Approximate values from a learned model for possibly hypothetical materials (not first-principles results)

crystal  space group  system  functional  remark  result
cesium iodate  No. 160  -  ML-r²SCAN  -  formation energy -1.0 eV per atom
SrCa3S4  Cmmm  -  ML-r²SCAN  -  formation energy -2.4 eV per atom
amorphous Sm0.8Hf0.2O1.6 on GaN  -  -  ML-r2SCAN with hybrid band edges  a learned potential made the glass; this method failed a lab check; 4f levels left out  electron barrier 1.4 eV
Ni7MgSi8  No. 2  V_Si (q = 0), μ_Si at the Si-rich limit  ML-r²SCAN  -  formation energy 1.3 eV
α-FeSi2/InAlAs2(001) metal-semiconductor junction  -  -  ML-r²SCAN  -  interface energy 1.9 J/m²
BaRa3Mg4P4H4  No. 4  -  ML-r²SCAN  -  hole mass 1.4 m_e
BaSnO3(100) with a TiB(001) overlayer  -  -  ML-r2SCAN+rVV10  this method failed a lab check  work of separation 3.8 J/m²
Ca4Sb2O  No. 139  F_O  ML-HSE06  further charges may be stable  transition level above valence band (+1/0) 1.6 eV
ZnInAlSnN4  No. 4  -  ML-r2SCAN+rVV10  -  mean electron effective mass 0.16 electron masses
CuMg5O6  P1  -  ML-r2SCAN+U  -  shear modulus 110 GPa
Sr3Al6In3Ni2  Immm  -  ML-HSE06  -  estimated band gap 0.0 eV
SrY2Te4  No. 74  -  ML-r2SCAN+rVV10  -  mean electron effective mass 0.4 electron masses
amorphous SiO2/HfO2 gate stack with ScO_x dipole layer  -  -  ML-r²SCAN  a learned potential made the glass; this method failed a lab check; the HfO2 is largely crystalline  threshold shift -0.12 V
hexagonal ScAs(11-20) with a TaBO4(110) overlayer  -  -  ML-r2SCAN+rVV10  this method failed a lab check  work of separation 1.2 J/m²
Fe(110) in contact with SrMoO4(001)  -  -  ML-r2SCAN+rVV10 with HSE06 band edges  -  electron barrier 0.9 eV
C10H8O4N6  P-1  -  ML-r2SCAN+rVV10  -  estimated band gap 2.4 eV
tetragonal HfO2(001) with a NaInSe2(10-11) overlayer, lattice match 2  -  -  ML-r2SCAN+rVV10  this method failed a lab check  work of separation 0.5 J/m²
Ti3In2ZnNi6  No. 123  (001) surface plane  ML-BEEF-vdW, on RPBE's structures  -  adsorption energy of O by BEEF-vdW 0.2 eV
PrGa3Be4O10  No. 1  (101) surface plane  ML-r²SCAN  -  surface energy 1.3 J/m²
AgCd2GaSe4  No. 121  -  ML-r2SCAN+rVV10  -  formation energy -0.6 eV per atom
amorphous Zn60In24S16 oxide  -  -  ML-r²SCAN  a learned potential made the glass  static dielectric constant 12
Y2Zn15Mg2  No. 166  -  ML-r²SCAN  -  resistivity at 300 K 16 μΩ cm
Y2Ge3O9  No. 15  -  ML-r²SCAN  -  estimated band gap 3.9 eV
MgSc2O4  No. 227  (100) surface plane  an ML model of the study of adsorption in HSE06+D4 (starting from r2SCAN's structures)  -  adsorption energy of H by HSE06+D4 0.6 eV